# A fitted model's guesses

ML-r2SCAN+rVV10 predicts that Te0.53Si0.47O2 glass (remark: a learned potential made the glass) has a Young's modulus of 52 GPa. ML-r2SCAN+rVV10 predicts that Hf0.44La0.29Al0.17Ti0.1O1.77 glass (remark: a learned potential made the glass) has a Young's modulus of 116 GPa.